single-layer SnSe2/Au(100) by ML-r2SCAN+rVV10 => unrelaxed work of adhesion 0.96 J m-2
Sr2SiS4 (P-6, hexagonal), (10-10) surface by ML-r2SCAN => ionization potential (IP) 4.95 eV
Ru(0001) [P6_3/mmc] grown on Mo3Te4(10-11) [R-3] by ML-r2SCAN+rVV10 (remark: this method failed a lab check) => separation work 2.06 J m-2
calcium pyrovanadate (Ima2, orthorhombic) by ML-HSE06 => predicted bandgap energy 3.20 eV
IrAs2 (P21/c) by ML-r2SCAN+rVV10 => formation energy -0.56 eV/atom
β-Al1.5In0.25Ga0.25O3/β-AlIn0.5Ga0.5O3 heterojunction, strained to β-Al1.5In0.25Ga0.25O3 (010) by an ML model of a dielectric-dependent hybrid with spin–orbit coupling (remark: this method failed a lab check) => valence-band edge of the first layer above that of the second layer -0.19 eV
Gd2BeO4 (Fddd) by ML-r2SCANh (remark: without LO-TO splitting) => top zone-centre optical mode 843 1/cm
TaB2/GaN(0001) by ML-r2SCAN with HSE06 band edges (remark: this method failed a lab check) => electron Schottky barrier 1.56 eV
RbScGe2O6 (C2/c, monoclinic), (11-1) surface by ML-r2SCAN => ionization potential (IP) 6.02 eV
SrBi2O4 (Pbcn, orthorhombic), native Sr interstitial (Sr_i) by ML-HSE06 (remark: further charges may be stable) => (0/1+) charge transition level above the VBM 3.24 eV
GaAl2GeSiAs3 (P-1, triclinic), (1-10) surface by ML-r2SCAN+rVV10 => E_surf 1.01 J m-2
Ba2RhPtIn4 (Amm2, orthorhombic), (110) surface by an ML model of the study of adsorption in HSE06 (starting from r2SCAN's structures) => oxygen adsorption energy calculated with the HSE06 hybrid functional -0.49 eV
crystalline TaRuN2 on amorphous HfO2 by ML-r2SCAN (remark: a learned potential made the glass; this method failed a lab check) => eWF 4.54 eV
Pd3Pb2As (Fm-3m) by ML-r2SCAN => shear modulus μ 20.9 GPa
amorphous Ge36Se7Te57 by an ML model of a learned potential => ρ_mass 5.25 g/cc
Cs2BaAlTlF12 (Cc, monoclinic) by ML-PBEsol => shear modulus μ 9.7 GPa